Calculated results with some random noise added

| compound | space group | system | method | remark | result |
|---|---|---|---|---|---|
| α-quartz silicon(IV) oxide | P3221 | Ga at the Si position complexed with Ga at the Si position | approximate hybrid DFT (HSE06) | - | association energy (positive = bound) for Ga(Si)⁻¹ + Ga(Si)⁻¹ ⇌ (Ga(Si)-Ga(Si))⁻² -1.27 eV |
| ZnSe | F-43m | Br migration by the interstitial mechanism, zinc-blende, charge -1 | approximate DFT (r2SCAN) | - | migration barrier in all three dimensions 0.27 eV |
| bixbyite In2O3 | Ia-3 | Ga on In's site next to interstitial O | approximate hybrid DFT (HSE06) | - | (+1/+2) charge transition level above the VBM 0.94 eV |
| monoclinic indium gallium zinc oxide | P2/m | Sn at the In position complexed with Al at the Ga position, an ordered alloy | approximate hybrid DFT (HSE06) | - | association energy (positive = bound) for neutral defects 0.32 eV |
| α-aluminium oxide | - | C at the O position complexed with C at the O position | approximate hybrid DFT (HSE06) | a level of C_O–C_O may be missing | association energy (positive = bound) for neutral defects 3.46 eV |
| HfO2 | Pca21 | Si on Hf's site next to Ti on Hf's site | approximate hybrid DFT (HSE06) | - | (-2/-1) charge transition level above the VBM 5.22 eV |
| gallium monoarsenide | - | Cu at the Ga position complexed with C at the As position | approximate hybrid DFT (HSE06) | - | association energy (positive = bound) for C(As)⁻¹ + Cu(Ga)⁰ ⇌ (C(As)-Cu(Ga))⁻¹ -0.12 eV |
| beta-trisilicon tetranitride | - | Mg at the Si position complexed with B at the Si position | approximate hybrid DFT (HSE06) | - | association energy (positive = bound) for B(Si)⁻¹ + Mg(Si)⁻² ⇌ (B(Si)-Mg(Si))⁻³ -0.98 eV |